Estimated by a model fitted to DFT

According to ML-estimated r2SCAN+rVV10, R-3m Bi(01-12) on P63/mmc V2AlC(0001) has a work per unit area to separate the interface into two free surfaces of 2.9 J m⁻².
According to ML-estimated r2SCAN+rVV10, Fm-3m Cu(111) on P21/c Ag2SiS3(001) (remark: this method failed a lab check: work of separation) has a work per unit area to separate the interface into two free surfaces of 1.2 J m⁻².
According to ML-estimated r2SCAN+rVV10, a dicobalt silicide (100) (Pnma)/thorium mononitride (100) (Fm-3m) stack has a work per unit area to separate the interface into two free surfaces of 3.9 J m⁻².
At the ML-estimated r2SCAN+rVV10 level, P21/c SrBiO3(011) on P63mc InN(10-10) shows a work per unit area to separate the interface into two free surfaces of 1.2 J m⁻².
At the ML-estimated r2SCAN+rVV10 level, a strontium dialuminate (001) (C2/c)/RbTbSe2 (10-14) (R-3m) stack shows a work per unit area to separate the interface into two free surfaces of 0.8 J m⁻².
According to ML-estimated r2SCAN+rVV10, a scandium(III) selenide (001) (Fddd)/K3OI (110) (Pm-3m) stack has a work per unit area to separate the interface into two free surfaces of 0.9 J m⁻².
At the ML-estimated r2SCAN+rVV10 level, a Mo3B2 (100) (P4/mbm)/Ti3O (0001) (P-31c) stack shows a work per unit area to separate the interface into two free surfaces of 5.1 J m⁻².
At the ML-estimated r2SCAN+rVV10 level, an yttrium monosilicide (010) (Cmcm)/copper aluminum oxide (01-12) (R-3m) stack (remark: this method failed a lab check: work of separation) shows a work per unit area to separate the interface into two free surfaces of 1.2 J m⁻².
At the ML-estimated r2SCAN+rVV10 level, Fddd TiSi2(001) on Pm-3m LuPd(110) shows a work per unit area to separate the interface into two free surfaces of 2.7 J m⁻².
At the ML-estimated r2SCAN+rVV10 level, a magnesium telluride (11-20) (P6_3mc)/Ge2As2Te5 (0001) (P-3m1) stack shows a work per unit area to separate the interface into two free surfaces of 0.3 J m⁻².
At the ML-estimated r2SCAN+rVV10 level, a MgCu2 (100) (Fd-3m)/YGa2 (0001) (P6/mmm) stack shows a work per unit area to separate the interface into two free surfaces of 2.4 J m⁻².
At the ML-estimated r2SCAN+rVV10 level, a gold (111) (Fm-3m)/FeAl6 (001) (Cmcm) stack shows a work per unit area to separate the interface into two free surfaces of 2.8 J m⁻².